According to ML-DD-RSH-CAM, silicon incorporated on the boron sublattice in BaZn(BO$_3$)F in P-6, no. 174 (remark: further charges may be stable) has a transition level above valence band (+1/0) of 4.80 eV.
At the ML-HSE06 level, a missing sulfur atom in GeS$_2$ (germanium(IV) sulfide) in R-3m, no. 166 (remark: further charges may be stable) shows a transition level above valence band (+1/0) of 1.19 eV.
According to ML-r2SCAN with HSE06 band edges, nitrogen incorporated on the germanium sublattice in GeSi$_2$O$_6$ in C2/c, no. 15 (remark: further charges may be stable) has a transition level above valence band (+1/0) of 2.15 eV.
At the ML-HSE06 level, nickel incorporated on the copper sublattice in BaCuSeF in P4/nmm, no. 129 (remark: further charges may be stable) shows a transition level above valence band (+1/0) of 0.60 eV.
At the ML-HSE06 level, palladium incorporated on the silver sublattice in Ag$_2$W$_2$O$_7$ (silver ditungstate) in P-1, no. 2 (remark: further charges may be stable) shows a transition level above valence band (+1/0) of 1.58 eV.
At the ML-r2SCAN+rVV10 with HSE06 band edges level, fluorine incorporated on the tellurium sublattice in AgInTeSe in Cc, no. 9 (remark: further charges may be stable) shows a transition level above valence band (+1/0) of 0.90 eV.
At the ML-HSE06 level, a missing oxygen atom in Li$_3$GaAl$_2$O$_6$ in C2/m, no. 12 (remark: further charges may be stable) shows a transition level above valence band (+1/0) of 3.82 eV.
According to ML-HSE06, O vacancy in Ca4V2O9 in P21 (remark: further charges may be stable) has a transition level above valence band (+1/0) of 3.86 eV.
According to ML-HSE06, a missing hydrogen atom in C$_{28}$H$_{20}$N$_6$ in P-1, no. 2 (remark: further charges may be stable) has a transition level above valence band (+1/0) of 1.00 eV.
At the ML-HSE06 level, a nitrogen antisite on the aluminum site in ScAl$_7$N$_8$ in Cm, no. 8 (remark: further charges may be stable) shows a transition level above valence band (+1/0) of 2.07 eV.
According to ML-r2SCAN with HSE06 band edges, chlorine incorporated on the oxygen sublattice in orthorhombic bismuth metasilicate in Cmc2$_1$, no. 36 (remark: further charges may be stable) has a transition level above valence band (+1/0) of 3.91 eV.
At the ML-HSE06 level, a tellurium antisite on the silicon site in GeSiTe$_3$ in P1, no. 1 (remark: further charges may be stable) shows a transition level above valence band (+1/0) of 0.36 eV.
According to ML-r2SCAN with HSE06 band edges, aluminum incorporated on the mercury sublattice in SrHgAsF in P4/nmm, no. 129 (remark: further charges may be stable) has a transition level above valence band (+1/0) of 0.96 eV.
According to ML-r2SCAN with HSE06 band edges, silicon incorporated on the gallium sublattice in Sr$_2$GaNbO$_6$ in I4/m, no. 87 (remark: further charges may be stable) has a transition level above valence band (+1/0) of 4.26 eV.
According to ML-r2SCAN with HSE06 band edges, a vanadium antisite on the zinc site in ZnV$_2$O$_6$ (zinc metavanadate) in C2/m, no. 12 (remark: further charges may be stable) has a transition level above valence band (+1/0) of 2.88 eV.
According to ML-HSE06, a missing oxygen atom in AlNbO$_4$ (aluminium niobate) in Cm, no. 8 (remark: further charges may be stable) has a transition level above valence band (+1/0) of 4.17 eV.
According to ML-DD-RSH-CAM, a missing chlorine atom in KZn2(FeO3)Cl2 in #155 (remark: further charges may be stable) has a transition level above valence band (+1/0) of 4.74 eV.
According to ML-r2SCAN with HSE06 band edges, silicon incorporated on the gallium sublattice in InGa$_7$N$_8$ in Cm, no. 8 (remark: further charges may be stable) has a transition level above valence band (+1/0) of 2.67 eV.
At the ML-r2SCAN+rVV10 with HSE06 band edges level, iodine incorporated on the tellurium sublattice in MoTe$_2$ (molybdenum ditelluride) in P-6m2, no. 187 (remark: further charges may be stable) shows a transition level above valence band (+1/0) of 1.03 eV.
At the ML-DD-RSH-CAM level, Hf on Sn's site in Ca5Sn2As6 in Pbam (remark: further charges may be stable) shows a transition level above valence band (+1/0) of 0.01 eV.
At the ML-r2SCAN with HSE06 band edges level, nitrogen incorporated on the oxygen sublattice in MgSn$_2$TeO$_8$ in Cmmm, no. 65 (remark: further charges may be stable) shows a transition level above valence band (+1/0) of 0.41 eV.
According to ML-r2SCAN with HSE06 band edges, chlorine incorporated on the oxygen sublattice in La$_3$InO$_6$ in Cmc2$_1$, no. 36 (remark: further charges may be stable) has a transition level above valence band (+1/0) of 3.79 eV.
At the ML-r2SCAN+rVV10 with HSE06 band edges level, Mn on Sc's site in Tl3Sc2SbS6 in C2/m (remark: further charges may be stable) shows a transition level above valence band (+1/0) of 0.09 eV.
According to ML-r2SCAN with HSE06 band edges, iron incorporated on the aluminum sublattice in ScAlN$_2$ in I-42d, no. 122 (remark: further charges may be stable) has a transition level above valence band (+1/0) of 1.00 eV.
At the ML-HSE06 level, a native oxygen interstitial in RbAgO in Pnma, no. 62 (remark: further charges may be stable) shows a transition level above valence band (+1/0) of 0.08 eV.
At the ML-r2SCAN with HSE06 band edges level, gadolinium incorporated on the strontium sublattice in SrHfN$_2$ in R-3m, no. 166 (remark: further charges may be stable; 4f levels left out) shows a transition level above valence band (+1/0) of 1.16 eV.
At the ML-HSE06 level, interstitial hydrogen in B (boron) in Pnnm, no. 58 (remark: further charges may be stable) shows a transition level above valence band (+1/0) of 2.17 eV.
According to ML-HSE06, tungsten incorporated on the tantalum sublattice in Li$_4$Ta$_3$NbO$_{12}$ in R3, no. 146 (remark: further charges may be stable) has a transition level above valence band (+1/0) of 4.17 eV.
At the ML-r2SCAN with HSE06 band edges level, P on O's site in ZnSn2O5 in Cmcm (remark: further charges may be stable) shows a transition level above valence band (+1/0) of 1.92 eV.
According to ML-DD-RSH-CAM, aluminum incorporated on the magnesium sublattice in Cu$_2$MgSiSe$_3$S in Cm, no. 8 (remark: further charges may be stable) has a transition level above valence band (+1/0) of 2.45 eV.
At the ML-HSE06 level, chlorine incorporated on the oxygen sublattice in BaSnO$_3$ (barium tin oxide) in Pm-3m, no. 221 (remark: further charges may be stable) shows a transition level above valence band (+1/0) of 2.54 eV.
According to ML-DD-RSH-CAM, a missing bismuth atom in K$_4$CdBi$_2$ in R-3m, no. 166 (remark: further charges may be stable) has a transition level above valence band (+1/0) of 1.32 eV.